Learned estimates of DFT results for real and hypothetical materials:

When a Li-for-Zn substitution ($\mathrm{Li_{Zn}}$) in ZnGeP$_{2}$ (I$\bar{4}$2d) is calculated with ML-HSE06 (remark: further charges may be stable), the transition level above valence band (0/-1) is 0.03 eV.

When amorphous Si$_{22.5}$Al$_{10.5}$Ge$_{2.1}$O$_{64.9}$ is calculated with ML-r2SCAN with HSE06's shift (remark: a learned potential made the glass; this method failed a lab check), the predicted Tauc gap is 5.90 eV.

We ran ML-RPBE on a (10$\bar{1}$1) slab of C14 Mo$_{2}$Co$_{3}$Si and found that its adsorption energy of O by RPBE is -1.10 eV.

We ran ML-r2SCAN+rVV10 on bilayer HfTe2 (remark: this method failed a lab check) and found that its work of separation is 0.310 J/m².

We ran ML-r2SCAN on AlLaTa2Sn2 (P4mm) and found that its shear modulus is 40.7 GPa.

We ran ML-r2SCAN on NaSb (P4/mmm) and found that its formation energy is -0.35 eV/atom.

We ran ML-r2SCAN on TiMgN3 (C2/m) and found that its hole mass is 1.16 m_e.

We ran ML-r2SCAN+rVV10 on amorphous Ti$_{30}$Na$_{6.6}$O$_{63.4}$ (remark: a learned potential made the glass) and found that its formation energy is -3.21 eV/atom.

When iron-molybdenum-chromium-boron glass (49 at.% Fe, 10 at.% Mo, 3 at.% Cr and 38 at.% B) is calculated with ML-r2SCAN (remark: a learned potential made the glass; the modulus is about 15% above a fully relaxed glass's), the Young's modulus is 220 GPa.

When a (10$\bar{1}$2) slab of Fe$_{7}$B$_{2}$C$_{6}$ (P$\bar{3}$m1) is calculated with ML-r2SCAN, the surface energy is 1.68 J/m2.

We ran ML-LDA on a (111) slab of Zn$_{2}$Si (Pnma) and found that its surface energy is 0.77 J/m2.

We ran ML-r2SCAN+rVV10 with HSE06 band edges on a N-for-Se substitution ($\mathrm{N_{Se}}$) in ordered CdSe$_{0.5}$S$_{0.5}$ (P$\bar{4}$m2) (at the allowed chemical potentials that minimize its formation energy) (remark: further charges may be stable) and found that its formation energy with Fermi level in mid gap is 3.03 eV.

We ran ML-r2SCAN+rVV10 on Hg(AsF$_{6}$)F (P2$_{1}$/c) (remark: without LO-TO splitting) and found that its highest zone-center phonon frequency is 747 cm-1.

When O diffusion via vacancies in Na$_{4}$SrSi$_{3}$WO$_{12}$ (P1) (ion charge: -2, path: the easiest) is calculated with ML-HSE06 on a learned potential's paths, the migration barrier is 0.70 eV.

When IrGe on CdZnTe$_{2}$ (110) is calculated with ML-r2SCAN, the interface energy is 1.03 J/m².

When the (100) surface of Ag8AuMg2 (C2/m) is calculated with ML-BEEF-vdW, on RPBE's structures, the adsorption energy of H by BEEF-vdW is 0.20 eV.